# ML estimates for possibly hypothetical materials

Ca5Al4 (space group I4/m) | ML-r2SCAN | resistivity ρ at 300 K 60 μΩ·cm
Nb4Ti2B2As2N (space group Cm, monoclinic) | ML-r2SCAN | resistivity ρ at 300 K 36.1 μΩ·cm